Learned estimates of DFT results for real and hypothetical materials.

Task: estimate the ML-r²SCAN result for AuAsS (space group Pca21).
Answer: shear modulus of elasticity 18.2 GPa

Task: estimate the ML-r²SCAN+rVV10 result for Dy2MgSe4 (space group Fd-3m).
Answer: shear modulus of elasticity 20.5 GPa

Task: estimate the ML-r²SCAN+rVV10 result for Cs₅AtBr₄ (space group No. 71).
Answer: shear modulus of elasticity 5.3 GPa

Task: estimate the ML-r²SCAN result for RuNi₃Sc₂ (space group No. 194).
Answer: shear modulus of elasticity 60 GPa

Task: estimate the ML-r²SCAN result for Y₁₂Ca (space group No. 51).
Answer: shear modulus of elasticity 24.7 GPa

Q: What does ML-r²SCAN give for BiO₂ (bismuth dioxide) (space group No. 227)?
A: The shear modulus of elasticity is 32.6 GPa.

Task: estimate the ML-r²SCAN result for CaAu6Zn (space group P4/mmm).
Answer: shear modulus of elasticity 14.9 GPa

Q: What does ML-r²SCAN give for Nb₅Te₈ (space group No. 12)?
A: The shear modulus of elasticity is 33.8 GPa.

Q: What does ML-r²SCAN+rVV10 give for Sc4P2Se (space group R-3m)?
A: The shear modulus of elasticity is 49 GPa.

Task: estimate the ML-r²SCAN result for SnIn₂Mg₃ (space group No. 123).
Answer: shear modulus of elasticity 14.8 GPa

Task: estimate the ML-r²SCAN result for Ir₂ZnMg₄Y₄La (space group No. 38).
Answer: shear modulus of elasticity 27.2 GPa

Task: estimate the ML-r²SCAN result for GaTaC (space group No. 64).
Answer: shear modulus of elasticity 99 GPa